Machine-learning estimates, not calculations

{"compound": "Pb(111) coating on scheelite-type SrMoO₄(112)", "method": "ML-predicted r²SCAN+rVV10", "remark": "this method failed a lab check: a work of adhesion's change between two substrates", "ideal work of separation [J m-2]": 0.41}
{"compound": "R3̄c TeO₃(011̄2)/Pna2₁ ZnSiN₂(010) interface", "method": "ML-predicted r²SCAN+rVV10", "ideal work of separation [J m-2]": 3.19}
{"compound": "Pnma Ni2Ge(001) on Pm-3m LuMg(110)", "method": "ML-predicted r²SCAN+rVV10", "ideal work of separation [J m-2]": 4.06}
{"compound": "Fm3̄m LaS(100)/Fm3̄m ThSe(100) interface", "method": "ML-predicted r²SCAN+rVV10", "ideal work of separation [J m-2]": 1.51}
{"compound": "I4/mmm In(101)/Fm3̄m Au(110) interface", "method": "ML-predicted r²SCAN+rVV10", "ideal work of separation [J m-2]": 2.13}
{"compound": "P4/mmm MnPt(110)/I4/mmm Pr₂O₂Te(103) interface", "method": "ML-predicted r²SCAN+rVV10", "remark": "this method failed a lab check: work of separation", "ideal work of separation [J m-2]": 1.55}
{"compound": "I4/mmm MoSi₂(101)/I4/mcm Ni₂B(211) interface", "method": "ML-predicted r²SCAN+rVV10", "ideal work of separation [J m-2]": 4.18}
{"compound": "W(110) coating on molybdenum disilicide-type MoSi₂(110)", "method": "ML-predicted r²SCAN+rVV10", "remark": "this method has passed no lab check, and failed one on pairs that react", "ideal work of separation [J m-2]": 5.04}
{"compound": "Sr(111) on HfC(110) (rock salt structure)", "method": "ML-predicted r²SCAN+rVV10", "remark": "this method has passed no lab check, and failed one on pairs that react", "ideal work of separation [J m-2]": 2.72}
{"compound": "Pnma BaCu₂Se₂(100)/Fm3̄m PbS(100) interface", "method": "ML-predicted r²SCAN+rVV10", "ideal work of separation [J m-2]": 0.89}
{"compound": "Fd3̄m LuRh₂(110)/Pnma GdAlO₃(001) interface", "method": "ML-predicted r²SCAN+rVV10", "remark": "this method failed a lab check: work of separation", "ideal work of separation [J m-2]": 2.21}
{"compound": "Fm3̄m Au(110)/P6₃/mmc Ti₂GaN(0001) interface", "method": "ML-predicted r²SCAN+rVV10", "ideal work of separation [J m-2]": 4.2}